Surrogate-model predictions

Crystal & Space group & Case & Functional & Remark & Result \\
\hline
α-quartz SiO2 & - & first-neighbour pair formed by Se at a site normally held by O and a single O interstitial & surrogate HSE06 & - & equilibrium binding energy at the valence band's top 2.66 eV \\
rhombohedral YOF & - & Ti interstitial carrying total charge +1 & estimated HSE06 & - & migration barrier 1.44 eV \\
HfZrO4 & Pc & complex of a La_Hf substitution and Re on the Hf site, an ordered alloy & estimated HSE06 & shallow levels aren't counted & E_C − ε(-2/-3) 0.65 eV \\
tetragonal SrTiO3 & - & complex of a Mg_Sr substitution and Sn substituting for Ti & ML-estimated HSE06 & - & binding energy when E_F lies at mid-gap -0.08 eV \\
baddeleyite-type HfO2 & - & Be_i-Li_i pair & ML-predicted HSE06 & shallow levels aren't counted & transition level below conduction band (+1/-1) 0.54 eV \\
alpha-Al2O3 & - & nearest-neighbor pair of a Ni atom at an interstitial site and substitutional Mg on the Al sublattice & ML-predicted HSE06 & shallow levels aren't counted & +1/0 transition level relative to the CBM (downward) 4.79 eV \\
InGaZnO4 & P2/m & Al on Zn's site next to Ge on In's site, an ordered alloy & ML-predicted HSE06 & - & binding energy (positive if they attract) (between neutral defects) -0.31 eV \\
wurtzite AlN & P63mc & Lu_Al-Fe_i pair & estimated HSE06 & - & pair binding energy (Lu_Al(0) + Fe_i(0) + e⁻ → Lu_Al–Fe_i(-1)) 0.43 eV \\
wurtzite BeO & - & Hf on Be's site next to I on O's site & estimated HSE06 & - & binding energy of the complex formed via Hf_Be(0) + I_O(+1) → Hf_Be–I_O(+1) 1.37 eV \\
bixbyite Y2O3 & - & niobium at an yttrium site paired with a nickel interstitial & ML-estimated HSE06 & - & energy lowering upon pairing, Nb_Y(+1) + Ni_i(0) → Nb_Y–Ni_i(+1) 0.58 eV \\
zinc-blende GaP & - & nearest-neighbour configuration of In on the Ga sublattice and F on the P sublattice & ML-HSE06 & shallow levels aren't counted & ε(+2/+1) referenced to the valence band edge 0.82 eV \\
zinc-blende AlAs & F-43m & complex of Cd in place of one Al atom and Si on the Al site & ML-estimated HSE06 & - & complex binding energy for total charge 0 0.41 eV \\
ZrO2 & - & vacancy-mediated Te_O (V_O partner) with charge +2, monoclinic & estimated r2SCAN & - & kinetic barrier to long-range diffusion 2.72 eV \\
BAs & - & -4 state of Zr(B) diffusing via V(B), zinc-blende & estimated r2SCAN & - & migration energy 3.74 eV \\
zinc-blende Si$_{0.5}$Ge$_{0.5}$ & F$\bar{4}$3m & vanadium replacing germanium complexed with phosphorus replacing silicon, alloy with ordered site occupancy & surrogate HSE06 & - & binding energy of the complex for ($\mathrm{P_{Si}}$–$\mathrm{vanadium_{Ge}}$)$^{×}$ formed from $\mathrm{P_{Si}}^{•}$ + $\mathrm{vanadium_{Ge}}$′ (positive = bound) 0.8 eV \\
hexagonal La2O3 & - & nearest-neighbour configuration of Re at a site normally held by La and one Sr atom in place of a host La atom & ML-predicted HSE06 & shallow levels aren't counted & ε(-2/-3) above the valence band maximum 4.76 eV \\
zinc-blende InP & - & W-on-In substitution directly beside the F-on-P substitution & ML-estimated HSE06 & - & association energy for F_P(+1) + W_In(+1) → F_P–W_In(+2) 0.7 eV \\
ceria (CeO2) & - & nearest-neighbor pair of a Cu atom occupying a Ce site and a Be atom occupying a Ce site & ML-HSE06 & shallow levels aren't counted & transition level above valence band (0/-1) 0.94 eV \\
rock-salt MgO & - & N on O's site next to interstitial F & ML-predicted HSE06 & - & binding energy (positive if they attract) (N_O(+3) + F_i(+1) → N_O–F_i(+4)) 2.5 eV \\
hafnon, HfSiO4 & - & La atom occupying a Si site next to a H atom at an interstitial site & ML-estimated HSE06 & - & binding energy of the neutral pair 5.68 eV \\
wurtzite GaN & - & Zn substituting Ga and migrating via a Ga vacancy, q = -3 & surrogate r2SCAN & - & kinetic barrier to long-range diffusion 2.23 eV \\
wurtzite ZnO & P63mc & C substituting for Zn paired with a C_Zn substitution & surrogate HSE06 & - & energy gain upon C_Zn(0) + C_Zn(0) → C_Zn–C_Zn(0) 2.59 eV \\
4H-SiC & P63mc & complex of Al at a Si site and Fe on the C site & surrogate HSE06 & - & neutral binding energy 2.13 eV \\
Si-I & - & chromium in an interstitial position paired with vanadium in an interstitial position & ML-predicted HSE & shallow levels aren't counted & (+/2+) defect level above the top of the valence band 0.28 eV \\